Estimated by a model fitted to DFT

## hexagonal La2O3 (space group P-3m1), vanadium diffusing interstitially, triply positive
ML-predicted HSE06 hybrid DFT results
migration barrier: 1.5 eV

## α-quartz SiO2, C on the Si site next to a C interstitial
estimated HSE06 results
E_B (neutral): 2.35 eV

## m-ZrO2, first-neighbour pair formed by Ta on the Zr sublattice and a single Ta atom replacing Zr
ML-HSE06 results
remark: shallow levels aren't counted
energy of the +1/0 transition above the valence band top: 4.52 eV

## 4H-SiC, Hf atom occupying a C site paired with a S atom occupying a C site
ML-HSE06 results
remark: shallow levels aren't counted
+1/0 level, VBM-referenced: 2.68 eV

## diamond cubic Si (space group Fd-3m), nearest-neighbor pair of Ta substituting for Si and substitutional Cl on the Si sublattice
surrogate HSE06 results
binding energy (positive if they attract) (between neutral defects): 1.7 eV

## monoclinic HfO2, complex of a Lu_Hf substitution and an extra, interstitial Co atom
ML-estimated HSE06 results
association energy for Lu_Hf(-1) + Co_i(0) → Lu_Hf–Co_i(-1): 0.21 eV

## β-Ga2O3, Al_Ga-Cu_i pair
ML-predicted HSE06 results
neutral binding energy: 0.04 eV

## zinc-blende ZnTe, +2 state of diffusing Mn interstitials
estimated r2SCAN results
long-range migration barrier: 0.63 eV

## wurtzite ZnO (space group P63mc), complex of tin in place of one zinc atom and a Zn_i interstitial
surrogate HSE06 results
fixed-charge binding energy for Sn_Zn(+1) + Zn_i(+2) + e⁻ → Sn_Zn–Zn_i(+2): 0.05 eV

## diamond-cubic Ge (space group Fd-3m), Ga atom occupying a Ge site next to Sb substituting for Ge
ML-HSE06 results
charge-conserving binding energy for Ga_Ge(-1) + Sb_Ge(+1) → Ga_Ge–Sb_Ge(0): 0.44 eV

## C, Ti_int [+4], diamond-cubic
ML-predicted r2SCAN results
kinetic barrier to long-range diffusion: 2.36 eV

## Sc2O3, diffusing Be interstitials [+2], bixbyite
estimated r2SCAN results
hopping barrier for long-range diffusion: 1.91 eV